Estimated by a model fitted to DFT

Q: What does ML-r2SCAN+rVV10 give for P4/mmm TiAlN2(001) [rock salt (100)] on Pmmn CuTe(001)?
A: The work of separation is 1.17 J/m².

Task: estimate the ML-r2SCAN+rVV10 result for hexagonal Re(0001) on a fcc Co(111) substrate.
Answer: work of separation 4.7 J/m²

Task: estimate the ML-r2SCAN+rVV10 result for hexagonal Zr(0001) on an orthorhombic Ag₃PS₄(010) substrate (remark: this method failed a lab check: work of separation).
Answer: work of separation 3.23 J/m²

Task: estimate the ML-r2SCAN+rVV10 result for L10 NbIr(100) on a β′-NbRu(101) substrate.
Answer: work of separation 5.02 J/m²

Q: What does ML-r2SCAN+rVV10 give for R3m InSe(0001) on P63/mmc Sc2O2S(0001)?
A: The work of separation is 0.24 J/m².

Task: estimate the ML-r2SCAN+rVV10 result for Pmmn Cu3Al(021) on P63/mmc NbSe2(0001).
Answer: work of separation 1.21 J/m²

Task: estimate the ML-r2SCAN+rVV10 result for rock-salt LiI(100) on an orthorhombic YF₃(010) substrate.
Answer: work of separation 0.45 J/m²

Q: What does ML-r2SCAN+rVV10 give for orthorhombic YGe(010) on a cubic AuZn(111) substrate?
A: The work of separation is 2.39 J/m².

Task: estimate the ML-r2SCAN+rVV10 result for cubic C(110) on a cubic YNiBi(100) substrate.
Answer: work of separation 2.73 J/m²

Task: estimate the ML-r2SCAN+rVV10 result for tetragonal ZrO₂(100) on a rhombohedral Ga₂O₃(011̄2) substrate.
Answer: work of separation 2 J/m²

Task: estimate the ML-r2SCAN+rVV10 result for Pm-3m NbO(110) on Fddd Sc2S3(001) (remark: this method failed a lab check: work of separation).
Answer: work of separation 1.59 J/m²

Q: What does ML-r2SCAN+rVV10 give for cubic NiAl(110) on a bcc Mo(100) substrate?
A: The work of separation is 3.89 J/m².